crystal & theory & remark & electron barrier [eV] \\
\hline
Fe$_2$P contact to GaN(0001) & ML-r2SCAN with HSE06 band edges & this method failed a lab check & 0.85 \\
Hf$_2$Ga$_3$ contact to SiGe(001) & ML-r2SCAN with HSE06 band edges & this method failed a lab check & 0.52 \\
ZrRu on AlGaN2(0001) & ML-r2SCAN with HSE06 band edges & this method failed a lab check & 1.23 \\
Ni$_2$In$_3$ contact to Si(110), with P segregated at the interface & ML-r2SCAN with HSE06 band edges & this method failed a lab check & 0.42 \\
YNi contact to SiGe(110) & ML-r2SCAN with HSE06 band edges & this method failed a lab check & 0.60 \\
VPd$_3$ contact to 6H-SiC(000$\bar{1}$) & ML-r2SCAN with HSE06 band edges & this method failed a lab check & 1.04 \\
LaPd$_5$ contact to AlP(110) & ML-r2SCAN with HSE06 band edges & this method failed a lab check & 0.85 \\
TaC contact to AlGaN$_2$(000$\bar{1}$) & ML-r2SCAN with HSE06 band edges & this method failed a lab check & 1.77 \\
Er3Si5 on AlN(10-10) & ML-r2SCAN with HSE06 band edges & this method failed a lab check; 4f levels left out & 2.33 \\
CuSe$_2$ contact to BP(001) & ML-r2SCAN with HSE06 band edges & this method failed a lab check & 0.94 \\
ZrGa contact to 3C-SiC(110) & ML-r2SCAN with HSE06 band edges & this method failed a lab check & 0.59 \\
NbRh$_3$ contact to AlN(0001) & ML-r2SCAN with HSE06 band edges & this method failed a lab check & 3.29 \\
Ti$_3$Rh$_5$ contact to diamond(110) & ML-r2SCAN with HSE06 band edges & this method failed a lab check & 4.31 \\
TiCr$_2$ contact to GaAs(001) & ML-r2SCAN with HSE06 band edges & this method failed a lab check & 0.60 \\
Ta$_3$B$_4$ contact to diamond(110) & ML-r2SCAN with HSE06 band edges & this method failed a lab check & 4.44 \\
HfNi$_2$Si$_2$ contact to GaN(0001) & ML-r2SCAN with HSE06 band edges & this method failed a lab check & 0.26 \\